These calculated values have been blurred a little, so none is exact

{"formula": "monoclinic HfO2", "sg": "P21/c", "case": "complex of the S_O substitutional defect and a single Y atom replacing Hf at nearest-neighbour separation", "xc": "approximate HSE06", "remark": "a level of S_O–Y_Hf may be missing", "binding energy (positive if they attract) (S_O(+2) + Y_Hf(-1) → S_O–Y_Hf(+1)) [eV]": 0.99}